Surrogate-model predictions

Crystal	Functional	Remark	Work of separation [J/m²]
orthorhombic Bi2MoO6 (100) covered by cubic Pd3Sn (100)	ML-r²SCAN+rVV10	this method failed a lab check: work of separation	1.2
orthorhombic ZrPtGe (001) covered by tetragonal Sn (110)	ML-r²SCAN+rVV10	-	2.32
cubic HoRh (110) covered by orthorhombic PdGe (101)	ML-r²SCAN+rVV10	-	2.77
trigonal SrMg2Bi2 (0001) covered by cubic ThRh3 (111)	ML-r²SCAN+rVV10	this method failed a lab check: work of separation	1.94
cubic Tl2PtCl6 (111) covered by cubic CaF2 (111)	ML-r²SCAN+rVV10	-	0.35
monoclinic HfO2 (11-1) covered by orthorhombic Ag2GeS3 (100)	ML-r²SCAN+rVV10	-	0.42
Pnma GeSe(001) on P42/mnm TiO2(100)	ML-r²SCAN+rVV10	-	0.44
Pt(001) on TaN-ended Ta2N(−12−11) (ε-Fe2N structure)	ML-r²SCAN+rVV10	this method has passed no lab check, and failed one on pairs that react	5.37
TiSi2 (001) [Fddd] covered by cubic Na (100)	ML-r²SCAN+rVV10	-	0.83
rhombohedral KHoS2 (10-11) covered by rhombohedral RbYS2 (10-11)	ML-r²SCAN+rVV10	-	1.11
cubic TmAu (110) covered by cubic Pd3Sn (111)	ML-r²SCAN+rVV10	-	2.9
Pd (001) deposited on Ta-ended Ta2AlC (0001)	ML-r²SCAN+rVV10	this method has passed no lab check, and failed one on pairs that react	5.73
Cu (001) deposited on corundum-structured Ga2O3 (0001)	ML-r²SCAN+rVV10	this method failed a lab check: a work of adhesion's change between two substrates	1.43
monoclinic CuAl (11-2) covered by cubic LaZn (110)	ML-r²SCAN+rVV10	-	2.37
cubic IrAs3 (100) covered by cubic AgCl (100)	ML-r²SCAN+rVV10	-	0.73
cubic ZrCoBi (110) covered by tetragonal AgAlTe2 (101)	ML-r²SCAN+rVV10	-	1.3
Ba (110) deposited on Nb-ended NbB2 (0001)	ML-r²SCAN+rVV10	this method has passed no lab check, and failed one on pairs that react	1.82
cubic ScPd3 (100) covered by cubic LaSn3 (100)	ML-r²SCAN+rVV10	-	3.05
cubic LiZn (110) covered by cubic LiTl (111)	ML-r²SCAN+rVV10	-	1.35
tetragonal Ba3SiO5 (110) covered by rhombohedral B13C2 (01-12)	ML-r²SCAN+rVV10	this method failed a lab check: work of separation	2.46
hexagonal TaGe2 (0001) covered by hexagonal Cd (0001)	ML-r²SCAN+rVV10	-	1.56
tetragonal PdHg (111) covered by cubic HfW2 (100)	ML-r²SCAN+rVV10	-	4.13
rhombohedral RbLaO2 (10-14) covered by TaN (10-11) [P-6m2]	ML-r²SCAN+rVV10	this method failed a lab check: work of separation	1.96
I4/mmm Ca4As2O(001) on F-43m Li2AgSb(100)	ML-r²SCAN+rVV10	-	1.27